Output of a DFT surrogate for known or invented materials:

| Compound | Space group | Theory | m*_h,∥c [m₀] |
|---|---|---|---|
| La2ZnCeO6 | R-3, No. 148 | ML-r²SCAN | 1.6 |
| Ba3AsP | P21/c | ML-r2SCAN+rVV10 | 1.7 |
| KGe2Br5 | I4/mcm, No. 140 | ML-r2SCAN+rVV10 | 4 |
| HgCrTeO6 | P312, No. 149 | ML-r²SCAN | 4 |
| Sr3GeI2 | R-3, No. 148 | ML-r2SCAN+rVV10 | 7 |
| Tl2RaP4O12 | I-4, No. 82 | ML-r²SCAN | 2.3 |
| YAl3C3 | P63/mmc | ML-r²SCAN | 0.17 |
| Fe4Ge2Au2S11 | Pnma, No. 62 | ML-r2SCAN+rVV10 | 4 |
| C16H16Te2 | P21/c, No. 14 | ML-r2SCAN+rVV10 | 2.2 |
| C28H20Cl6N4 | P-1 | ML-r2SCAN+rVV10 | 2.4 |
| Sr3HfO2F6 | P-3m1 | ML-r2SCAN+rVV10 | 10 |
| Cd4O2SeS | I-42m | ML-r2SCAN+rVV10 | 1.1 |
| NiBa3S4 | Cmmm, No. 65 | ML-r2SCAN+rVV10 | 1.9 |
| PbTbLiSe3 | Pnma, No. 62 | ML-r²SCAN | 1.0 |
| Al2I5F | Aea2, No. 41 | ML-r2SCAN+U+rVV10 | 5 |
| RbHgPuS3 | Cmcm, No. 63 | ML-r2SCAN+rVV10 | 2.5 |
| CsNpSe2 | P63/mmc | ML-r2SCAN+rVV10 | 4 |
| Sc3SeBr7 | P3m1, No. 156 | ML-r2SCAN+rVV10 | 2.1 |
| NbSI | R3m, No. 160 | ML-r2SCAN+rVV10 | 6 |
| TlLiPdF6 | P312 | ML-r²SCAN | 5 |
| Na4Al3Tl2Rh3F24 | P212121 | ML-r²SCAN | 32 |
| P6H6Cl2KNO3S | P21/c, No. 14 | ML-r2SCAN+rVV10 | 5 |
| holmium(III) sulfide (Ho2S3) | Pnma, No. 62 | ML-r²SCAN | 0.6 |
| Cs4ClF3 | Cmmm, No. 65 | ML-r2SCAN+rVV10 | 3 |